Machine-learning estimates, not calculations

Formula & Space group & System & Theory & Remark & Result \\
\hline
Al2O3 & R-3c & Re atom at an interstitial site carrying total charge +3, corundum & surrogate r2SCAN & - & migration barrier 4.02 eV \\
4H-SiC & P63mc & one Be atom in place of a host C atom immediately neighbouring substitutional S on the C site & ML-HSE06 & - & binding energy with the Fermi level at mid-gap 2.01 eV \\
wurtzite ZnO & - & Li_i defect with the O monovacancy as its nearest neighbour & ML-predicted HSE06 & - & binding energy (positive if they attract) (Fermi level at mid-gap) -0.63 eV \\
monoclinic HfO2 & P21/c & Li substituting for Hf immediately neighbouring B occupying one Hf site & ML-predicted HSE06 & shallow levels aren't counted & charge transition level (0/-1) below the conduction band minimum 4.53 eV \\
wurtzite BeO & P63mc & B_Be-W_Be complex & estimated HSE06 & - & pair binding energy (B_Be(+1) + W_Be(+1) → B_Be–W_Be(+2)) -0.33 eV \\
c-BN & - & B vacancy with substitutional W on the B site as its nearest neighbour & estimated HSE06 & - & neutral binding energy 6.55 eV \\